# Output of a DFT surrogate for real and hypothetical materials (not first-principles results)

amorphous Ge10Se90 was studied in an ML model of a learned potential, where its mass density equals 4.02 g/cm³.

Within ML-r2SCAN with HSE06 band edges, the point defect N_i in Mg3CrN4 (Pmn2_1) (remark: further charges may be stable) is found to have a transition level ε(0/-1) measured from the VBM of 2.41 eV.

a CoAl(110) coating on rock salt-structured HfC(001) was studied in ML-r2SCAN+rVV10 (remark: this method failed a lab check), where its work of separation (WoS) equals 2.64 J/m².

The (001) surface of MgReN3 (P21) was studied in ML-DFT-r2SCAN, where its surface formation energy equals 0.69 J/m².

Within ML-r2SCAN+rVV10 with HSE06 band edges, the single-layer SnSe/Cd(0001) interface (remark: this method failed a lab check) is found to have a Φ_Bn of 0.56 eV.

Within ML-DFT-HSE06, the K3BiSe3 (100) surface (P2_13) (from the bulk band edges) is found to have a VBM depth below vacuum of 4.70 eV.

Within ML-DFT-r2SCAN, the dilute limit of Rh doping in bcc Mo is found to have a solution enthalpy referenced to the pure solute element of 0.60 eV.

A neutral Sb vacancy in NaSbAs6Se11 (P21) (Sb-rich) was studied in ML-r2SCAN+rVV10, where its defect formation energy equals 1.99 eV.

TlCu16B15S32 (P-4) was studied in ML-DFT-r2SCAN, where its E_form equals -0.39 eV atom⁻¹.

tetragonal CuGaSe2(110) covered by cubic LaB6(111) was studied in ML-r2SCAN+rVV10 with HSE06 band edges (remark: this method failed a lab check), where its Φ_Bn equals 0.44 eV.

O migration by the vacancy mechanism in Pr2O3 (Ia-3) (charge: -2, path: the easiest) was studied in ML-HSE06 on a learned potential's paths, where its activation energy for migration equals 0.83 eV.

KNaTa2O6 (Pmc2_1) was studied in ML-DFT-r2SCAN, where its E_form equals -2.89 eV atom⁻¹.

Within ML-DFT-r2SCAN, K3B3S10 (P-1) is found to have a hole mass of 3.5 m₀.

Within ML-r2SCAN+rVV10, the orthorhombic Cu2SnTe3(010)/c-BN(110) interface (remark: this method failed a lab check) is found to have a work of interfacial separation of 0.23 J/m².

Ni2PtCu (R3m) was studied in ML-DFT-r2SCAN, where its E_form equals -0.04 eV atom⁻¹.

The Rh_S + S_Rh antisite pair in Rh3S8 (R-3) (charge: 0) was studied in ML-DFT-r2SCAN, where its antisite pair formation energy (nearby sites) equals 3.89 eV.

KRb3Bi6Mo2O17 (P-3m1) was studied in ML-DFT-HSE06, where its estimated bandgap energy equals 2.99 eV.

Within ML-r2SCAN+rVV10, Rb8Y3Ga3PbCl24 (Pc) is found to have an electron band mass of 2.67 m₀.

Within ML-DFT-r2SCAN, the Mg2PSe (11-23) surface (R3m) is found to have a surface formation energy of 0.50 J/m².

Within ML-r2SCAN with HSE06's shift, amorphous As8Ti49Se43 (remark: a learned potential made the glass; this method failed a lab check) is found to have an estimated E_Tauc of 2.32 eV.

ScNiPtGa (P-3m1) was studied in ML-DFT-r2SCAN, where its room-temperature resistivity equals 27.0 μΩ cm.

Within ML-DFT-HSE06, the Ca2GaPN4 (100) surface (I-4) (from the bulk band edges) is found to have a VBM depth below vacuum of 5.70 eV.

amorphous Zn73Ba17Al10 oxide was studied in ML-r2SCAN+rVV10 (remark: a learned potential made the glass), where its Young modulus equals 71 GPa.

Within ML-r2SCAN with HSE06 band edges, ScRh on a H-terminated diamond(100) substrate (remark: this method failed a lab check) is found to have a Φ_Bn of 4.28 eV.